Machine-learning estimates, not calculations

4H-SiC (P63mc), B_C-N_i pair | ML-predicted HSE06 (remark: shallow levels aren't counted) | location of ε(+2/+1) above the valence band edge: 0.99 eV